Surrogate-model predictions

[ML-HSE06 hybrid DFT] diamond cubic elemental silicon in Fd-3m, No. 227, Ga_Si–Be_i pair (remark: shallow levels aren't counted): charge-state transition level (1−/1+) referenced to the VBM = 1.08 eV
[ML-predicted HSE06 hybrid DFT] 2H-tungsten disulphide, Li_W–Nb_W pair (remark: shallow levels aren't counted): charge-state transition level (3−/2−) referenced to the VBM = 1.23 eV